Surrogate-model predictions

The beryllium-fluorine pair (Be$_{Ga}$–F$_{i}$) in GaInO$_4$Zn [P2/m] (an ordered alloy) was studied in ML-predicted hybrid DFT (HSE06) (remark: shallow levels aren't counted), where its charge-state transition level (1+/0) referenced to the VBM equals 0.51 eV.
Within ML-predicted hybrid DFT (HSE06), B on Mo's site next to Si on S's site in 2H-MoS2 [P63/mmc] (remark: shallow levels aren't counted) is found to have a charge-state transition level (1+/0) referenced to the VBM of 0.21 eV.
Within surrogate hybrid DFT (HSE06), the iodine-vacancy pair (I$_{N}$–Vac$_{Al}$) in wurtzite AlN (remark: shallow levels aren't counted) is found to have a charge-state transition level (1-/2-) referenced to the VBM of 5.18 eV.
Within ML-predicted hybrid DFT (HSE06), the tin-manganese pair (Sn$_{C}$–Mn$_{i}$) in C [Fd-3m] (remark: shallow levels aren't counted) is found to have a charge-state transition level (1+/0) referenced to the VBM of 3.89 eV.
A complex of fluorine on the oxygen site and vanadium in an interstitial position in monoclinic HfO$_2$ was studied in ML-hybrid DFT (HSE06) (remark: shallow levels aren't counted), where its charge-state transition level (3+/2+) referenced to the VBM equals 3.01 eV.
Within estimated hybrid DFT (HSE06), the zinc-oxygen pair (Zn$_{Zr}$–O$_{i}$) in O$_4$SiZr [I4$_1$/amd] (remark: shallow levels aren't counted) is found to have a charge-state transition level (0/1-) referenced to the VBM of 1.44 eV.
Within ML-hybrid DFT (HSE06), the oxygen-chlorine pair (O$_{N}$–Cl$_{i}$) in sinoite (N$_2$OSi$_2$) (remark: shallow levels aren't counted) is found to have a charge-state transition level (0/2-) referenced to the VBM of 5.24 eV.
The tungsten-hydrogen pair (W$_{Sn}$–H$_{i}$) in cassiterite (O$_2$Sn) was studied in surrogate hybrid DFT (HSE06) (remark: shallow levels aren't counted), where its charge-state transition level (3+/2+) referenced to the VBM equals 1.95 eV.
The chlorine-oxygen pair (Cl$_{O}$–O$_{i}$) in cubic O$_3$Y$_2$ was studied in ML-predicted hybrid DFT (HSE06) (remark: shallow levels aren't counted), where its charge-state transition level (1+/1-) referenced to the VBM equals 1.87 eV.
The barium-sulfur pair (Ba$_{Si}$–S$_{N}$) in β-N$_4$Si$_3$ was studied in ML-estimated hybrid DFT (HSE06) (remark: shallow levels aren't counted), where its charge-state transition level (2+/1+) referenced to the VBM equals 0.19 eV.
Within surrogate hybrid DFT (HSE06), the carbon-lithium pair (C$_{Al}$–Li$_{Al}$) in α-Al$_2$O$_3$ [R-3c] (remark: shallow levels aren't counted) is found to have a charge-state transition level (1-/2-) referenced to the VBM of 5.78 eV.
Within ML-hybrid DFT (HSE06), the indium-oxygen pair (In$_{B}$–O$_{N}$) in hexagonal BN (remark: shallow levels aren't counted) is found to have a charge-state transition level (0/1-) referenced to the VBM of 3.87 eV.
The tantalum-titanium pair (Ta$_{La}$–Ti$_{Al}$) in rhombohedral perovskite AlLaO$_3$ was studied in ML-estimated hybrid DFT (HSE06) (remark: shallow levels aren't counted), where its charge-state transition level (3+/2+) referenced to the VBM equals 3.77 eV.
Within surrogate hybrid DFT (HSE06), the arsenic-vacancy pair (As$_{Ge}$–Vac$_{Si}$) in zinc-blende GeSi [F-43m] (an ordered alloy) (remark: shallow levels aren't counted) is found to have a charge-state transition level (2-/3-) referenced to the VBM of 1.09 eV.
Within estimated hybrid DFT (HSE06), the titanium-copper pair (Ti$_{Cu}$–Cu$_{i}$) in cuprite Cu$_2$O (remark: shallow levels aren't counted) is found to have a charge-state transition level (2+/1+) referenced to the VBM of 0.84 eV.
The magnesium-sodium pair (Mg$_{Si}$–Na$_{Si}$) in c-Si was studied in ML-estimated hybrid DFT (HSE06) (remark: shallow levels aren't counted), where its charge-state transition level (1-/2-) referenced to the VBM equals 1.13 eV.